ML-r2SCAN+rVV10 with HSE06 band edges predicts that the KLaS₂(0001)/trigonal La₂O₃(0001) interface has a valence offset (film less substrate) of 2.7 eV.